About these data: all values are estimated by a machine-learned model of the named method and are neither calculated nor measured. Some random noise has been added.

We report the estimated r2SCAN minimum segregation energy (interface minus semiconductor interior, at the most favourable site) for Ga at a site normally held by Si at the buried interface of Zr5Ge3-covered Si(001) (remark: an idealized interface) as about -1.1 eV.
This section concerns germanium with a substitutional Bi atom sitting right next to a single S atom replacing Ge, whose association energy (energy released on pairing, with all species neutral) in estimated HSE06 is about 1.3 eV.
For the segregation energy (best interface site versus semiconductor bulk, negative values favour pile-up) of one Se atom in place of a host Ge atom placed at the Ta5Si3-on-Ge(001) interface (remark: an idealized interface), estimated r2SCAN yields about -2.1 eV.
The value we adopt for the estimated r2SCAN separation energy per unit area (after relaxation, impurity kept on the side that minimizes the energy) of the Al3Sc(111)/B-ended HfB2(0001) (aluminium diboride structure) boundary decorated with 4.5e14 atoms/cm² of Cr (remark: not checked against measurements) is 3.0 J/m².
If estimated r2SCAN is used for the P_Si substitutional defect at the junction of amorphous SiO2 and SiGe3(001) (remark: an idealized interface; a learned potential made the glass), the resulting segregation energy per atom (most stable interface position minus a position inside the semiconductor) is about -0.5 eV.
Going by estimated HSE06, the pairwise binding energy for the 1NN complex of Ru at an interstitial site with an interstitial N atom in α-Al2O3 (remark: all defects neutral) should be 5.3 eV.
The estimated r2SCAN value of the bulk-to-interface transfer energy (dopant energy at the best interface site minus that in the semiconductor) for the Pd interstitial sitting between the NbN film and the Si(001) surface (remark: an idealized interface) is about -1.2 eV.
Based on estimated r2SCAN, the interface segregation energy (lowest-energy interface site minus semiconductor bulk site) for an extra F atom between lattice sites at the Si(001) face beneath a layer of Na (remark: an idealized interface) is estimated at about -3.7 eV.
The short answer is that the estimated HSE06 defect-pair binding energy (all species neutral, positive for attraction) for the F_Si substitutional defect in the first coordination shell of the Sn_Si substitutional defect in silicon is 1.6 eV.
For a system consisting of the first-neighbour pair formed by one B atom in an interstitial position and an extra Mo atom between lattice sites in Si2N2O, the estimated HSE06 binding energy (neutral pair relative to its separate neutral parts, positive if bound) is about 3.83 eV.
The estimated r2SCAN+rVV10 data give the work of separation for the Al(001)/HfC(110) (rock salt structure) stack with a sheet density of 8.8e14 C atoms per cm² between the layers (remark: this method has passed no lab check, and failed one on pairs that react) as 2.3 J/m².
The estimated r2SCAN data give the work of separation after relaxation for Sb(0001) deposited over 3/4 ML of Cl on A-type sesquioxide-type La2O3(0001) (remark: not checked against measurements) as about 0.5 J/m2.
Within the estimated HSE06 approximation, the binding energy for Cu at an interstitial site with the Co interstitial as its nearest neighbour in HfZrO4 (remark: all defects neutral) takes the value about 0.4 eV.
Within estimated r2SCAN, the work of adhesion (energy per area to part the interface into relaxed surfaces, leaving the impurity where the energy is lower) for Ga(010) in contact with bixbyite-type Y2O3(110) across an interface containing S at a dose of 5.1e14 cm^-2 (remark: not checked against measurements) comes to 1.1 J/m².
Turning to the nearest-neighbour pair of Au on the Si sublattice and one B atom in an interstitial position in silicon, the estimated HSE06 binding energy (cost of moving the two defects far apart, all species neutral) amounts to about 1.55 eV.
